Estimated by a model fitted to DFT

crystal & space group & system & theory & result \\
\hline
monoclinic HfO2 & P21/c & W substituting for Hf beside a W atom occupying a Hf site & ML-predicted HSE06 & binding energy (positive if they attract) (W_Hf(-1) + W_Hf(0) → W_Hf–W_Hf(-1)) 0.29 eV \\
4H-SiC & - & empty Si lattice site directly beside a single Sb atom replacing Si & ML-predicted HSE06 & binding energy of the complex formed via Sb_Si(+1) + v_Si(-1) → Sb_Si–v_Si(0) 0.76 eV \\